Machine-learning estimates, not calculations

Formula, Functional, Remark, Work of separation [J/m²]
Fm-3m Yb (111) deposited on Pm-3m MgPd (100), estimated r²SCAN+rVV10, -, 3.17
I-42m Cu2CdSnS4 (001) deposited on P-43m Cu3TaSe4 (100), estimated r²SCAN+rVV10, -, 0.68
Pm-3m HoMg (100) deposited on P63/mmc MoS2 (0001), estimated r²SCAN+rVV10, this method failed a lab check: work of separation, 1.82
P63/mmc Er(0001) on F-43m BeSe(110), estimated r²SCAN+rVV10, this method failed a lab check: work of separation, 1.58
Pbam Ti9Se2(100) on Fm-3m Al(110), estimated r²SCAN+rVV10, -, 3.37
P63/mmc Nb2GaC (0001) deposited on I41/a SrWO4 (101), estimated r²SCAN+rVV10, this method failed a lab check: work of separation, 1.11
Pm-3m LaMg (110) deposited on P63/mmc Nb4AlC3 (0001), estimated r²SCAN+rVV10, -, 2.79
interface between Cr (110) and rutile-structured IrO2 (110), estimated r²SCAN+rVV10, "this method has passed no lab check, and failed one on pairs that react", 4.3
Pnma Sb2S3 (100) deposited on R-3m Bi2Te3 (0001), estimated r²SCAN+rVV10, -, 0.21
C2/c LaNbO4(22-1) on P-6m2 InSe(0001), estimated r²SCAN+rVV10, -, 0.45
Pm-3m HoRh (110) deposited on R-3c Ga2O3 (10-11), estimated r²SCAN+rVV10, this method failed a lab check: work of separation, 2.89
R-3m Sb2Te3 (0001) deposited on R-3 ZnTiO3 (0001), estimated r²SCAN+rVV10, -, 0.43
Fm-3m Pt(110) on Cmc21 MoP2(010), estimated r²SCAN+rVV10, -, 3.27
Pnnm In4Se3 (010) deposited on P4/nmm AgLaOS (102), estimated r²SCAN+rVV10, -, 0.54
P63/mmc NbSe2 (0001) deposited on Fd-3m Si (111), estimated r²SCAN+rVV10, this method failed a lab check: work of separation, 1.42
P-3m1 SrMg2Sb2 (0001) deposited on R-3m TlBiTe2 (0001), estimated r²SCAN+rVV10, -, 0.57